Estimated by a model fitted to DFT

At the ML-predicted r²SCAN+rVV10 level, P6322 Ni3N(10-11) on I4/mmm HfH2(101) shows an ideal work of separation of 3.58 J m-2.